Surrogate-model predictions

Compound; Space group; System; Theory; Remark; E_CBM - E(-/3-) [eV]
HfZrO4; Pc; Y on Hf's site next to interstitial O, an ordered alloy; ML-estimated hybrid DFT (HSE06); shallow levels aren't counted; 3.18